Approximate values from a learned model for real and hypothetical materials (not calculations):

When monolayer SnS2 on Cu(110) is calculated with ML-r2SCAN+rVV10, the unrelaxed work of separation is 4.36 J/m².

When Pt$_{5}$Sb$_{7}$ (C2/m) is calculated with ML-r2SCAN+rVV10, the shear modulus is 44.7 GPa.

We ran ML-r2SCAN on ZnAg$_{2}$GeTeS$_{3}$ (Cm) and found that its mean lattice thermal conductivity with one isotope of each element at 300 K by the Boltzmann equation in r2SCAN is 0.88 W/(m K).

When SiO$_{2}$(001) (P4$_{1}$2$_{1}$2) with a Lu$_{2}$O$_{3}$(110) overlayer is calculated with ML-r2SCAN+rVV10 with HSE06 band edges, the valence offset (film less substrate) is 1.31 eV.